Estimates, from a fitted model

Columns: ML-estimated bulk modulus [GPa]; ML-estimated coefficient of thermal conductivity [W/(m K)]; ML-estimated heat of formation [eV/atom]; ML-estimated highest Γ-point phonon frequency [cm⁻¹]
Mo2O5: 42 4.91 -1.94 970
Sr2I2Se: 23 1.37 -2.14 150
Zn0.96Cu0.0285Ba0.0015Pb0.01CO3: 120 3.31 -1.67 1500
W0.92P0.08B2: 330 41.2 -0.33 930
Dy2SrTe4 (Pnma, orthorhombic): 43 1.11 -1.70 160
Cr3Ba2K2S12: 24 1.03 -1.14 500
Mg0.85Mn0.15: 45 22.6 0.04 300
CdTe0.86S0.14: 44 1.84 -0.54 260
SrPdSn2.4Ge0.6 (I4mm, tetragonal): 66 24.5 -0.61 190
SbPd3: 150 14.4 -0.48 200
P2WN4: 120 25.0 -0.39 1200
HgSe0.81S0.19: 55 0.67 -0.22 260
FeZn2F7: 80 3.31 -2.61 600
Tm4BaS7: 71 1.45 -2.36 350
KC3: 27 12.8 0.11 2300
Fe0.1Pt0.9 (Fm-3m, cubic): 270 33.5 -0.09 200